* amorphous Fe74B15Cr11: ML-r²SCAN (remark: a learned potential made the glass) formation energy 0.13 eV/atom
* Mg2Al2O5 (P-3m1): ML-r²SCAN electronic dielectric constant 2.83
* (001) NiIrCl5 surface (P-1, No. 2): ML-r²SCAN ionization potential 6.61 eV
* NbW2Fe9 (R-3m, No. 166), Nb_W + W_Nb antisite pair, charge: 0: ML-r²SCAN energy required to interchange two atoms on nearby lattice sites -0.31 eV